# Approximate values from a learned model for real and hypothetical materials (not calculations)

Compound, Space group, Theory, Optical permittivity ε_opt
Zn6Mg8Hf5Si3N20, "I-4, tetragonal", ML-r2SCANh, 5.06
RbNa2Ag3Sb2, R-3m, ML-HSE06, 10.4
PtK3Cs3S10, "Cmc21, orthorhombic", ML-r2SCAN, 3.92
CaRuF6, Cmme, ML-HSE06, 2.37